formula  space group  method  worst-axis resistivity scaling figure of merit ρ0 × λ [×10⁻¹⁶ Ω m²]
Sn9Al4Sr19Ge2  P3m1  ML-r2SCAN  314
Ag2RuY5  Pbam  ML-r2SCAN+rVV10  34.8
Ca2Co4GeBi3  P-4m2  ML-r2SCAN  62
Sn4Au2Rh  C2/m  ML-r2SCAN  23.5